Task: estimate the ML-HSE06 with spin–orbit coupling result for the Ga0.625In0.375N/Ga0.625Al0.375N heterojunction (substrate: Al0.625Ga0.375N(0001)) (remark: this method failed a lab check).
Answer: valence band lineup (first layer measured from the second layer) 0.76 eV

Q: What does ML-r2SCAN with HSE06 band edges give for a missing phosphorus atom in GaP in #216 (remark: further charges may be stable)?
A: The donor level (0/1+) above E_v is 1.22 eV.